Estimates only: a machine-learned model predicted what each named method would give, and no value below is a calculation or measurement. Some random noise has been added.

Modelling Mo on W's site next to P on S's site in 2H-WS2 (P63/mmc) with ML-predicted hybrid DFT (HSE06), one finds that the binding energy of the complex (neutral pair from neutral constituents, positive means attraction) is 0.8 eV.
For a H–Ti defect pair (H_{i}–Ti_{i}) in zinc oxide, ML-predicted hybrid DFT (HSE06) gives the E_b for neutral defects (positive = bound) as 1.43 eV.
The Eb (neutral pair from neutral constituents, > 0 is attractive) for sulfur-site tellurium complexed with a sulfur-site vacancy in 2H-MoS2 (P63/mmc), according to ML-predicted hybrid DFT (HSE06), is about 0.82 eV.
With ML-predicted hybrid DFT (HSE06), the binding energy of the complex for neutral defects (isolated defects minus complex) for a Br_O-Br_O pair in rutile titania (No. 136) is 0.1 eV.
Method: ML-predicted hybrid DFT (HSE06); property: binding energy (positive if they attract) (between neutral defects); structure: a vacancy of Al next to Ge on La's site in rhombohedral LaAlO3 (R-3c); value: about 4.53 eV.
The ML-predicted hybrid DFT (HSE06) pairing energy for neutral defects (> 0 is attractive) for a pair made of a vanadium-for-Zn substitution and a Sb-for-Zn substitution in monoclinic Ga1 In1 O4 Zn1 (P2/m, ordered alloy phase) is 0.86 eV.
For the (Ti(Be)–Fe(i)) defect complex in wurtzite beryllium monoxide, the binding energy (energy cost of separating the pair) for neutral defects at the ML-predicted hybrid DFT (HSE06) level of theory is 0.1 eV.
The predicted Eb (neutral pair from neutral constituents, energy released on pairing) for P on Hf's site next to interstitial Sc in HfO2 (Pca21), using ML-predicted hybrid DFT (HSE06), is about 4.1 eV.
The ML-predicted hybrid DFT (HSE06) functional places the Eb for neutral defects (positive = bound) for a vacancy of O next to Cd on Cu's site in Cu2O (Pn-3m) at about 1.2 eV.
ML-predicted hybrid DFT (HSE06) complex binding energy for neutral pair from neutral constituents (positive if bound) for a substitutional W impurity at the N site paired with an interstitial Hf atom in Si2N2O (disilicon dinitride oxide) (No. 36): about 4.5 eV.
Within the ML-predicted hybrid DFT (HSE06) approximation, the association energy (neutral pair from neutral constituents, positive means attraction) for a complex of an interstitial Cr atom and an interstitial Pt atom in cubic GaAs takes the value 0.6 eV.
Here the binding energy of the complex (positive if bound) for neutral pair from neutral constituents for P on Hf's site next to S on O's site in HfZrO4 (Pc, an ordered alloy) is given by ML-predicted hybrid DFT (HSE06) as 1.51 eV.
We consider F_O–Ga_Ge in rutile GeO₂, for which the ML-predicted hybrid DFT (HSE06) binding energy of the complex (neutral defects, positive = bound) is 3.55 eV.
The ML-predicted hybrid DFT (HSE06) value of the association energy for neutral pair from neutral constituents (> 0 is attractive) for a complex of hydrogen at the oxygen position and an interstitial gold atom in rutile SnO₂ is 1.67 eV.
ML-predicted hybrid DFT (HSE06) | Zr on Zn's site next to interstitial Pd in wurtzite ZnO (P63mc) | pairing energy (neutral pair from neutral constituents, positive means attraction) | about 1.3 eV
According to ML-predicted hybrid DFT (HSE06), the complex binding energy (> 0 is attractive) for neutral pair from neutral constituents for the Ti(i)–Cl(O) center in rutile (O2Ti) equals about -0.88 eV.
